Surrogate-model predictions for materials that may not exist (not first-principles results).

Within ML-HSE06+SOC, an AlGaN (12.5% Al)/CdZnO (18.75% Cd) heterostructure, coherently strained to (10−10)-oriented ZnO (remark: this method failed a lab check) is found to have a conduction-band edge of Cd0.1875Zn0.8125O above that of Al0.125Ga0.875N of -0.8 eV.
N on O's site in Cs3VO4 (space group Pnma) was studied in an ML model of the study of a defect (r2SCAN, against HSE06's band edges) (remark: further charges may be stable), where its defect formation energy at mid-gap under the most favorable growth conditions equals 1.8 eV.
a PbTiO3/K0.5Na0.5Ta0.75Nb0.25O3 heterostructure, coherently strained to (001)-oriented LaAl0.75Y0.25O3 was studied in an ML model of a dielectric-dependent hybrid+SOC (remark: this method failed a lab check), where its valence-band edge of PbTiO3 above that of K0.5Na0.5Ta0.75Nb0.25O3 equals 1.4 eV.
Li2Ti3Cl8 (space group P2_1) was studied in ML-r2SCAN+U and HSE06, where its static dielectric constant equals 6.0.
Within ML-r²SCAN, the Ag host with H solute at T = 550 K is found to have a segregation free energy at grain boundaries (ΔF_seg) of 0.0 eV.
Vac_V^0 in V2CuSb3 (space group P-4m2) (vanadium chemical potential at its upper limit) was studied in ML-r²SCAN, where its defect formation energy equals 1.4 eV.
Sm3Tl5(111) surface (space group Cmcm) was studied in ML-r²SCAN, where its WF equals 3.6 eV.
BaSrOsO6 (space group P312) was studied in ML-HSE06, where its estimated energy gap equals 2.4 eV.
Within an ML model of a dielectric-dependent hybrid+SOC, a β-(Al0.375Ga0.625)2O3/β-(Al0.75In0.25)2O3 heterostructure, coherently strained to (001)-oriented β-Ga2O3 (remark: this method failed a lab check) is found to have a valence-band edge of β-Al0.75Ga1.25O3 above that of β-Al1.5In0.5O3 of 0.2 eV.
The (11-1) surface of YNbO4 (space group C2/c) (from the bulk band edges) was studied in ML-r²SCAN, where its ionization potential (IP) equals 5.8 eV.
Within ML-r2SCAN+U, Rb3AuO2(100) surface (space group I4_132) is found to have a specific surface energy of 0.3 J m⁻².
Within ML-r²SCAN, YTa3Be2Zn3Rh (space group P21/m) (remark: without LO-TO splitting) is found to have a top zone-centre optical mode of 521 1/cm.